Estimates, from a fitted model

Columns: ML-estimated band gap [electron volts]; ML-estimated Hill shear modulus [gigapascals]; ML-estimated bulk modulus B [GPa]; ML-estimated temperature of fusion [K]
GeCr₄Te₇ = 0.33, 24, 40.7, 1200
Mg₀.₆Zn₀.₄CN₂ = 4.70, 26, 77, 1200
Au8SnSe6 (Pmn21) = 1.00, 12, 37.1, 870
NaAl(SnSe3)2 = 2.11, 12, 23.3, 910
InCd₇S₆Cl₅ = 2.77, 16, 43.8, 1100
Sr₀.₀₂Zn₀.₉₈Se (strontium zinc selenide) = 2.70, 27, 62, 1700
Nd₂SeS₂ = 2.57, 34, 71, 1900
Mg₀.₁Ga₁.₉Te₃ (magnesium gallium telluride) = 1.21, 16, 32.3, 1000
MgAg₂SnSe₄ (magnesium silver tin selenide) = 1.53, 13, 44.1, 1100
Cs₀.₃Rb₀.₇YCdSe₃ = 2.50, 16, 26.7, 1400
Sn₉P₄O₁₅ = 3.03, 17, 26.4, 950
KTa₂VSe₁₀ (potassium tantalum vanadium selenide) = 0.83, 12, 23.2, 1100
Cs₄CuAu₂Cl₁₂ (cesium copper gold chloride) = 1.59, 5.9, 12.7, 620
LiLaP₂O₇ = 7.52, 37, 74, 1400
K₂HgTe₄Au₄ = 0.94, 11, 28.8, 890
V₃Fe(GeO₄)₃ = 1.85, 67, 140, 1600
SnBa₂O₃F₂ = 4.07, 36, 73, 1700
V₀.₁Nb₁.₉Pb₂Se₄O₁₅ = 3.32, 32, 42.7, 1000
Fe₁.₂Ga₀.₈CuF₈ (iron gallium copper fluoride) = 3.34, 30, 35.6, 950
PrCrTeO₆ = 2.79, 65, 141, 2000
CsSbP₂Se₆ = 2.10, 9, 17.8, 810
LiGa(SiSe₃)₂ = 2.88, 17, 32.8, 1000
RbSmSnSe4 = 1.89, 12, 21.6, 1200
Nb₁.₈Ta₀.₂Sn₂O₇ (niobium tantalum tin oxide) = 2.51, 44, 77, 1300